Values estimated by a neural network:

When the (100) surface of Cu2ZnF5 in Cmcm is calculated with ML-r²SCAN, the γ_surf is 0.32 J m⁻².